Approximate values from a learned model (not simulated directly):

With ML-r2SCAN, we obtain for CdSbO₂I (P2₁/m) a shear modulus of 18 GPa.
With ML-HSE06 + SOC, we obtain for InP/In0.5625Al0.4375As0.75P0.25 on In0.625Ga0.375As(110) (remark: this method failed a lab check) a hole barrier from the first layer into the second of -0.1 eV.
Calculations on amorphous Si₁₉.₁La₉.₉Ti₃.₉Y₂.₅O₆₄.₆ with ML-r2SCAN (remark: a learned potential made the glass) yield a formation energy of -3.3 eV/atom.
Calculations on Ba₈Sr₂Sn (Iba2) with ML-r2SCAN yield a formation energy of -0.2 eV per atom.
Calculations on a neutral V_Pt center in FeHg₄PdPt₂ (P4mm) (Pt-rich) with ML-r2SCAN yield a formation energy of 0.4 eV.
With ML-r2SCAN, quasi-harmonic to first order, we obtain for TaCoOs (Pnma) a mean linear thermal expansion at 300 K by r2SCAN of 7 10⁻⁶/K.
Calculations on the interface of In₀.₂₅Ga₀.₇₅As₀.₇₅Sb₀.₂₅ with InₓAl₁₋ₓAs (x = 0.875), (001) orientation, at the in-plane lattice constant of InAs with ML-HSE06 + SOC (remark: this method failed a lab check) yield an electron barrier from the first layer into the second of 0.0 eV.
Calculations on amorphous Zr₂₃.₄La₁₃.₂O₅₇.₁N₆.₃ with ML-r2SCAN+rVV10 (remark: a learned potential made the glass) yield a density of 5.8 g/cm³.
Calculations on amorphous Hf₁₈.₇W₁₁O₇₀.₃ with ML-r2SCAN (remark: a learned potential made the glass) yield a static dielectric constant of 14.
With ML-r2SCAN+rVV10, we obtain for monolayer PtSe₂ in contact with Sn(101) a unrelaxed work of separation of 0.5 J/m².
With ML-r2SCAN+rVV10 with HSE06 band edges, we obtain for a film of tetragonal BiOI(001) on tetragonal ZnGa₂Te₄(100) a valence offset (film less substrate) of -1.1 eV.
With ML-r2SCAN, we obtain for Hf₆Zn₃Si₃Ni₃Pd₁₄ (I4/mmm) a shear modulus of 67 GPa.